A fitted model's guesses for possibly hypothetical materials (not calculations):

We ran ML-DFT (r2SCAN) on C13H9Br2N5O2S (P-1) and found that its bandgap (r2SCAN, SOC not included) is 2.65 eV.